* InFe4Sr2As3 [P-4m2]: ML-r²SCAN intensity reflection coefficient at 450 nm 40.8 %
* Ti4ON3 [Pm-3m]: ML-r²SCAN intensity reflection coefficient at 450 nm 57.8 %